Machine-learning estimates, not calculations

Compound; Theory; Remark; Work of separation [J m⁻²]
thallium bromide (110)/calcium orthostannate (101); ML-estimated r2SCAN+rVV10; -; 0.72
zinc(0001)/KErS2(0001); ML-estimated r2SCAN+rVV10; this method failed a lab check: work of separation; 0.3
K3OI(100)/hexagonal boron nitride (0001); ML-estimated r2SCAN+rVV10; -; 0.33
Sc3InN(100)/cesium germanium iodide (11-20); ML-estimated r2SCAN+rVV10; this method failed a lab check: work of separation; 1.56
strontium(111) coating on calcium carbonate (10−14) (calcite structure); ML-estimated r2SCAN+rVV10; this method failed a lab check: a work of adhesion's change between two substrates; 0.61
Pm-3m PdCu3(110) on Pm-3m LaAlO3(110); ML-estimated r2SCAN+rVV10; this method failed a lab check: work of separation; 1.59
Ca4As2O(101)/zinc fluoride (110); ML-estimated r2SCAN+rVV10; -; 1.3
cubic germanium telluride (110)/aluminum arsenide (110); ML-estimated r2SCAN+rVV10; -; 0.85
zirconium(0001) coating on tantalum pentoxide (111) (B-type pentoxide structure); ML-estimated r2SCAN+rVV10; this method failed a lab check: a work of adhesion's change between two substrates; 2.64
Mo3Ga(100)/sodium bifluoride (01-12); ML-estimated r2SCAN+rVV10; this method failed a lab check: work of separation; 0.89
Fm-3m Co2MnSi(211) on Fm-3m CeO2(111); ML-estimated r2SCAN+rVV10; this method failed a lab check: work of separation; 1.95
Fd-3m MgCu2(110) on F-43m LiZnN(110); ML-estimated r2SCAN+rVV10; this method failed a lab check: work of separation; 2.23